A fitted model's guesses for real and hypothetical materials.

## orthorhombic Na₂LiFe₃As₃ [No. 51]
ML-PBEsol results
phonon-limited resistivity at 300 K: 106 μΩ cm

## hexagonal Rh₄BeGa₃ [No. 194]
ML-r2SCAN results
formation energy: -0.72 eV/atom

## a-MgAlSiOx (Mg:Al:Si = 41:32:27)
ML-HSE06 results
remark: a learned potential made the glass
estimated gap with tail states: 5.18 eV

## monoclinic La₃SmRh₄O₁₂ [No. 5]
ML-r2SCAN results
shear modulus: 63 GPa

## amorphous Mo44K42P14 oxide
ML-r²SCAN+rVV10 results
remark: a learned potential made the glass
Young's modulus: 27.9 GPa

## triclinic Zr₂VS₆ [No. 2]
ML-HSE06 results
estimated band gap: 1.04 eV

## β-(InₓGa₁₋ₓ)₂O₃ (x = 0.125)/β-Al₁.₂₅In₀.₅Ga₀.₂₅O₃ interface, pseudomorphic on β-Al₀.₅Ga₁.₅O₃(001)
an ML model of a dielectric-dependent hybrid+SOC results
remark: this method failed a lab check
electron barrier from the first layer into the second: 0.59 eV

## orthorhombic SiSe₂ [No. 43], scandium at the silicon position, at the defect's most favorable μ limit
ML-r²SCAN+rVV10 with HSE06 band edges results
remark: further charges may be stable
formation energy with Fermi level in mid gap: 1.03 eV

## orthorhombic VMnGa₅ (010) surface [No. 65]
ML-RPBE results
adsorption energy of H by RPBE: 0.02 eV

## tetragonal CaTiSe₂ [No. 116]
ML-r²SCANh results
electronic permittivity: 9.0

## monoclinic Li₂Ba₂HfO₅ [No. 12]
ML-DD-r²SCANH with spin-orbit coupling results
estimated band gap: 5.68 eV

## tungsten disulfide (0001) deposited on aluminum phosphide (111)B, fit 3
ML-r²SCAN+rVV10 with HSE06 band edges results
valence offset (film less substrate): -0.22 eV

## Pd(111) on BeO(10−10) (wurtzite structure)
ML-r²SCAN+rVV10 with HSE06 band edges results
electron barrier: 5.91 eV

## trigonal Mg₁₀Sn₃B₄Pd₉Ru₃ [No. 149]
ML-r2SCAN results
plasma frequency: 3.20 eV

## triclinic Na₂W₂O₇ [No. 2]
ML-r2SCAN results
static dielectric constant: 9.7

## GaP₁₋ₓSbₓ (x = 0.375)/In₀.₈₁₂₅Ga₀.₁₈₇₅As₀.₅₆₂₅P₀.₄₃₇₅ interface, pseudomorphic on InP(001)
ML-HSE06+SOC results
remark: this method failed a lab check
electron barrier from the first layer into the second: -0.52 eV